F6 K2 Li1 V1 (Fm3̄m); ML-r2SCAN+U (remark: without LO-TO splitting); highest Γ-point phonon frequency: 564 cm-1
Ga2 In6 S7 Se1 (R3m); ML-r2SCAN+rVV10 (remark: without LO-TO splitting); highest Γ-point phonon frequency: 343 cm-1
CdZnSn2N4 (I-4); ML-r2SCAN+rVV10 (remark: without LO-TO splitting); highest Γ-point phonon frequency: 661 cm-1
Br9 Rb3 Sc2 (R3̄c); ML-r2SCAN+rVV10 (remark: without LO-TO splitting); highest Γ-point phonon frequency: 291 cm-1
Ca4 O1 Sb2 (I4mm); ML-r2SCAN+rVV10 (remark: without LO-TO splitting); highest Γ-point phonon frequency: 345 cm-1
O4 Zn2 Zr1 (P4₁22); ML-B3LYP (remark: without LO-TO splitting); highest Γ-point phonon frequency: 694 cm-1
Co2ZnIn (Fm-3m); ML-r2SCAN meta-GGA (remark: without LO-TO splitting); highest Γ-point phonon frequency: 245 cm-1
EuCrTeO6 (P-31c); ML-PBEsol+U (remark: without LO-TO splitting); highest Γ-point phonon frequency: 705 cm-1
Be1 Cd1 Ga1 Li1 O4 (Pc); ML-r2SCAN meta-GGA (remark: without LO-TO splitting); highest Γ-point phonon frequency: 770 cm-1
Ag2 Hg1 O2 Se2 Si1 (Pnna); ML-r2SCANh (remark: without LO-TO splitting); highest Γ-point phonon frequency: 936 cm-1
Cs3V5O14 (P31m); ML-r2SCAN meta-GGA (remark: without LO-TO splitting); highest Γ-point phonon frequency: 1032 cm-1
Hg2 Mg1 Te3 (I4/mcm); ML-r2SCAN+rVV10 (remark: without LO-TO splitting); highest Γ-point phonon frequency: 276 cm-1